Properties predicted by machine learning for possibly hypothetical materials (not first-principles results):

With ML-r²SCAN, we obtain for L1₂-ordered AgPd3 a highest phonon frequency of 214 cm-1.

Calculations on MnV14Cu2AgS20 [I222] with ML-r²SCAN yield a highest phonon frequency of 396 cm-1.

Calculations on FePtAsO4 [Cmcm] with ML-r2SCAN+U yield a highest phonon frequency of 819 cm-1.

With ML-r²SCAN, we obtain for Nb2NS [P63/mmc] a highest phonon frequency of 566 cm-1.

Calculations on NbZrS5 [P21/m] with ML-r2SCAN+rVV10 yield a highest phonon frequency of 510 cm-1.

Calculations on Ni3CuMg13GeO19 [C2/c] with ML-r²SCAN yield a highest phonon frequency of 690 cm-1.

With ML-r²SCAN, we obtain for AgPd2TaS4 [P-42m] a highest phonon frequency of 407 cm-1.

Calculations on CuPdSi [Pnma] with ML-r²SCAN yield a highest phonon frequency of 365 cm-1.

Calculations on Rh8IrCu7Zn8 [F-43m] with ML-r²SCAN yield a highest phonon frequency of 250 cm-1.

With ML-r2SCAN+rVV10, we obtain for SrS2F10 [C2/c] a highest phonon frequency of 825 cm-1.

With ML-r2SCAN+rVV10, we obtain for K2Ba3Cu3Te8Rh3Se3 [P1] a highest phonon frequency of 236 cm-1.

Calculations on alpha-Zr2N2S with ML-r²SCAN yield a highest phonon frequency of 692 cm-1.

Calculations on CuCoGa6Nd2 [P-3m1] with ML-r²SCAN yield a highest phonon frequency of 259 cm-1.

Calculations on BiAsO3 [P21/c] with ML-r2SCAN+rVV10 yield a highest phonon frequency of 763 cm-1.

With ML-r²SCAN, we obtain for Na2W2O7 [Cmce] a highest phonon frequency of 1039 cm-1.

With ML-r²SCAN, we obtain for Pt3Te2 [R32] a highest phonon frequency of 182 cm-1.